Estimated by a model fitted to DFT

Formula; Method; Remark; Interfacial work of separation [J m-2]
413 MAX phase AlTi4N3 (0001) on cubic antiperovskite Sr3BiN (110); ML-estimated r²SCAN+rVV10; this method failed a lab check: work of separation; 1.29
P63/mmc PtSn(10-11) on Fm-3m Al(110); ML-estimated r²SCAN+rVV10; -; 3.11
Pnma Ni3B(010) on Fm-3m ZrN(100); ML-estimated r²SCAN+rVV10; -; 3.59
inverse perovskite Ti3AlN (110) on tetragonal Sn (100); ML-estimated r²SCAN+rVV10; -; 3.15
Na (110) deposited on SiO2 (0001) (quartz type); ML-estimated r²SCAN+rVV10; this method failed a lab check: a work of adhesion's change between two substrates; 0.36
TaN (10-10) [P-6m2] on trigonal BaMg2Sb2 (0001); ML-estimated r²SCAN+rVV10; this method failed a lab check: work of separation; 0.79
cubic Nb3Al2C (110) on polar orthorhombic ZrO2 (110); ML-estimated r²SCAN+rVV10; this method failed a lab check: work of separation; 2.39
tetragonal V3B2 (201) on cubic MgSe (100); ML-estimated r²SCAN+rVV10; this method failed a lab check: work of separation; 1.3
B2 NdZn (111) on rhombohedral CdCl2 (0001); ML-estimated r²SCAN+rVV10; this method failed a lab check: work of separation; 0.99
P4/mbm KAlF4(001) on Pbca HfO2(010); ML-estimated r²SCAN+rVV10; -; 0.32
R-3m Bi2Te3(0001) on P-3m1 Er2O2Se(0001); ML-estimated r²SCAN+rVV10; -; 0.29
cubic CoSi2 (111) on tetragonal Ta3B2 (110); ML-estimated r²SCAN+rVV10; -; 4.18
hexagonal Sr (10-11) on rhombohedral AlF3 (11-20); ML-estimated r²SCAN+rVV10; this method failed a lab check: work of separation; 0.94
rhombohedral Ni3Se2 (10-11) on cubic AlAs (110); ML-estimated r²SCAN+rVV10; this method failed a lab check: work of separation; 0.75
orthorhombic ZrGe2 (010) on MgCu2-type ZrW2 (110); ML-estimated r²SCAN+rVV10; -; 4.14
rhombohedral As (0001) on cubic K2SnCl6 (110); ML-estimated r²SCAN+rVV10; this method failed a lab check: work of separation; 0.21